Formula; Space group; Method; Minimum unscreened plasma energy over polarizations [eV]
Y2Rh12Al7; P-3; ML-DFT-r2SCAN; 2.5
Co7GaBi2S2; I4/mmm; ML-DFT-r2SCAN; 1.3
Ba3IrAl3Ge2; P-62m; ML-DFT-r2SCAN; 2.3
InTa4N5; R-3m; ML-DFT-r2SCAN; 2.8
Sc9Ga3Ir4; Pmna; ML-DFT-r2SCAN; 1.2
La6As9Pd10Au2; Immm; ML-DFT-r2SCAN; 2.0
Sc8CAs3Se4; R-3m; ML-DFT-r2SCAN; 3.2
Ba2Nb9Ga3CuIr15; R-3m; ML-DFT-r2SCAN; 1.5